Machine-learning estimates, not calculations

* ordered ferroelectric Hf0.5Zr0.5O2, diffusion of interstitial selenium, q=-2: ML-predicted r²SCAN migration barrier 1.2 eV
* monoclinic HfO2 (P21/c), In on Hf's site next to interstitial O: ML-predicted HSE complex binding energy (energy cost of separating the pair) for In_Hf (q = -1) + O_i (q = 0) → (In_Hf-O_i) (q = -1) 0.18 eV
* 4H-SiC, interstitial iron complexed with interstitial nickel: surrogate HSE (remark: shallow levels aren't counted) acceptor ionization energy (0/1−) 2.93 eV
* tetragonal ZrSiO4 (I41/amd, No. 141), gallium incorporated on the silicon sublattice complexed with yttrium incorporated on the zirconium sublattice: ML-predicted HSE complex binding energy (energy cost of separating the pair) for EF at midgap -0.37 eV
* MgO, barium incorporated on the magnesium sublattice complexed with gallium incorporated on the magnesium sublattice: ML-HSE complex binding energy (energy cost of separating the pair) for Ba_Mg (q = 0) + Ga_Mg (q = +1) → (Ba_Mg-Ga_Mg) (q = +1) 0.23 eV
* zinc-blende ZnS, interstitial iron complexed with interstitial iron: estimated HSE complex binding energy (energy cost of separating the pair) for Fe_i (q = +1) + Fe_i (q = +1) → (Fe_i-Fe_i) (q = +2) -0.07 eV
* wurtzite BeO, vacancy-mediated hafnium diffusion on the beryllium sublattice, q=-2: ML-r²SCAN migration barrier 2.4 eV
* α-Al2O3, carbon incorporated on the aluminum sublattice complexed with iron incorporated on the aluminum sublattice: surrogate HSE complex binding energy (energy cost of separating the pair) for neutral pair from neutral constituents 1.79 eV